Mn3V10Ga2Fe2Ni4 in Pmm2
functional: ML-r²SCAN
formation energy: -0.17 eV/atom

ZrSeS glass (atomic ratio Zr:Se:S = 26:71:3)
functional: ML-r²SCAN
remark: a learned potential made the glass
static dielectric constant: 17.2